formula; symmetry; theory; transverse sound velocity [km s⁻¹]
S4ScTe3; Cmmm, No. 65; ML-r²SCAN+rVV10; 1.88
Mg2GaSb2; P-3m1; ML-r²SCAN+rVV10; 1.55
Ba3Pt2; R-3, No. 148; ML-r²SCAN; 1.28
CaCuTeO5; C2/c; ML-r²SCAN; 2.91
ZrMo3; Immm; ML-r²SCAN; 3.00
Y2Al2Cu; Cmcm, No. 63; ML-r²SCAN; 2.98
TiTaAu; P4/nmm, No. 129; ML-r²SCAN; 2.14
La5AlSi2O13; C2221; ML-r²SCAN; 3.17
Ti3Sn8; C2/m; ML-r²SCAN; 2.46
SrAlPtN3; P2_1, No. 4; ML-r²SCAN; 2.79
Y3Th6Ta8N5; R3m, No. 160; ML-r²SCAN; 2.26
YNi3Sc2; P4/mmm, No. 123; ML-r²SCAN; 2.76